Learned estimates of DFT results for known or invented materials (not first-principles results)

Calculations on the (031) surface of InBr2 [Pnna] (from the bulk band edges) with ML-HSE yield a VBM depth below vacuum of 6.82 eV.
Calculations on the (100) surface plane of O5SSr2 [C2] (from the bulk band edges) with ML-HSE yield a VBM depth below vacuum of 6.41 eV.
With ML-HSE, we obtain for the (100) surface plane of AsLuO4 [I41/amd] (from the bulk band edges) a VBM depth below vacuum of 9.27 eV.
Calculations on the (110) surface of InSb [F-43m] (from the bulk band edges) with ML-r2SCAN+rVV10 yield a VBM depth below vacuum of 4.71 eV.
With ML-HSE, we obtain for the (131) surface plane of HfO11PdSn2Te2 [Cmc21] (from the bulk band edges) a VBM depth below vacuum of 6.71 eV.
With ML-HSE, we obtain for the (100) surface plane of Cu4FeS7Sn2 [C2] (from the bulk band edges) a VBM depth below vacuum of 5.89 eV.
With ML-r²SCAN, we obtain for the (001) surface plane of CuFPbS [P4/nmm] (from the bulk band edges) a VBM depth below vacuum of 4.18 eV.
Calculations on the (10-10) surface of LaO(NO3) [R32] (from the bulk band edges) with ML-HSE yield a VBM depth below vacuum of 7.75 eV.
With ML-r2SCAN+U, we obtain for the (111) surface plane of Ca3Co2O6 [C2/c] (from the bulk band edges) a VBM depth below vacuum of 4.27 eV.
With ML-r²SCAN, we obtain for the (3-2-12) surface plane of LaO6Y3 [R3] (from the bulk band edges) a VBM depth below vacuum of 5.23 eV.
With ML-HSE, we obtain for the (2-1-11) surface plane of O5Sb2Te [P3112] (from the bulk band edges) a VBM depth below vacuum of 6.14 eV.
Calculations on the (100) surface of LiV3O8 [P21/m] (from the bulk band edges) with ML-HSE yield a VBM depth below vacuum of 9.23 eV.
Calculations on the (001) surface plane of AgInMg2S4 [I-42m] (from the bulk band edges) with ML-r²SCAN yield a VBM depth below vacuum of 6.79 eV.
Calculations on the (001) surface plane of F7FeZr [C2/c] (from the bulk band edges) with ML-HSE yield a VBM depth below vacuum of 11.92 eV.
With ML-HSE, we obtain for the (100) surface plane of CrInMgS4 [Imma] (from the bulk band edges) a VBM depth below vacuum of 6.81 eV.
Calculations on the (110) surface plane of Ge2In2O7 [C2/m] (from the bulk band edges) with ML-r²SCAN yield a VBM depth below vacuum of 8.02 eV.
With ML-r2SCAN+rVV10, we obtain for the (100) surface plane of GeSTe [P21/c] (from the bulk band edges) a VBM depth below vacuum of 5.49 eV.
With ML-r2SCAN+rVV10, we obtain for the (010) surface plane of Br4GaLi [P21/c] (from the bulk band edges) a VBM depth below vacuum of 7.52 eV.
Calculations on the (001) surface plane of O8Sb2SrV [C2/m] (from the bulk band edges) with ML-r2SCAN+U yield a VBM depth below vacuum of 3.88 eV.
Calculations on the (010) surface of CaSnS3 [Pnma] (from the bulk band edges) with ML-HSE yield a VBM depth below vacuum of 6.48 eV.
Calculations on the (001) surface plane of Hf2LiN4Y [Cmcm] (from the bulk band edges) with ML-HSE yield a VBM depth below vacuum of 4.44 eV.
Calculations on the (0001) surface plane of GaO3Sm [R-3c] (from the bulk band edges) with ML-r²SCAN (remark: 4f levels left out) yield a VBM depth below vacuum of 6.40 eV.
With ML-HSE, we obtain for the (001) surface of LiZn2BS4 [I-42m] (from the bulk band edges) a VBM depth below vacuum of 6.24 eV.
With ML-r2SCAN+rVV10, we obtain for the (110) surface plane of C5H10N7LiO2 [P-1] (from the bulk band edges) a VBM depth below vacuum of 6.96 eV.
Calculations on the (101) surface plane of NaSbTe2 [C2/c] (from the bulk band edges) with ML-r²SCAN yield a VBM depth below vacuum of 4.58 eV.
Calculations on the (130) surface plane of K2PdSe2 [Immm] (from the bulk band edges) with ML-HSE yield a VBM depth below vacuum of 4.81 eV.
With ML-HSE, we obtain for the (011) surface plane of NaO5SmU [P21/c] (from the bulk band edges) (remark: 4f levels left out) a VBM depth below vacuum of 6.65 eV.
With ML-r2SCAN+rVV10, we obtain for the (010) surface plane of AuS3SnY [Cmcm] (from the bulk band edges) a VBM depth below vacuum of 4.83 eV.
With ML-HSE, we obtain for the (001) surface plane of Al3CrO6 [P-1] (from the bulk band edges) a VBM depth below vacuum of 7.30 eV.
With ML-r²SCAN, we obtain for the (122) surface plane of N3Si2Y [Amm2] (from the bulk band edges) a VBM depth below vacuum of 4.41 eV.
With ML-HSE, we obtain for the (021) surface of ScGaTe3 [Cmc21] (from the bulk band edges) a VBM depth below vacuum of 5.39 eV.
With ML-HSE, we obtain for the (001) surface plane of BiCuO2SSn [P4/nmm] (from the bulk band edges) a VBM depth below vacuum of 5.01 eV.